Compound  Symmetry  System  Functional  Result
CuGe$_3$  No. 71  -  ML-r2SCAN  electron-phonon resistivity at 300 K 13.3 uOhm cm
Ba5Sn2As6  Pbam  Ba migration by the vacancy mechanism, charge: 2, path: the easiest  ML-HSE06 on a learned potential's paths  E$_{mig}$ 0.69 eV
Ba2Te2MoWO12  Pbam  -  ML-r2SCAN+U and HSE06  static dielectric constant ε$_0$ 15.8
Re$_2$Ta$_2$NaO$_5$F$_9$  No. 63  -  ML-r2SCAN  shear modulus μ 50 GPa